# Properties predicted by machine learning for known or invented materials

With ML-r2SCAN, we obtain for the (121) facet of HfNb9 (space group #83) a surface energy per unit area of 2.2 J/m².
With ML-r2SCAN, we obtain for Y3Al3PtAu2 (space group #189) an enthalpy of formation of -1.0 eV atom⁻¹.